Formula, Space group, System, Theory, Em [eV]
CrIrSb₆, "C2/m, no. 12", "diffusion of interstitial antimony, path: the easiest", ML-r2SCAN+rVV10 on a learned potential's paths, 0.7
SrCuIn₂, "Cmcm, no. 63", "vacancy-mediated strontium self-diffusion, path: the easiest", ML-r2SCAN on a learned potential's paths, 1.0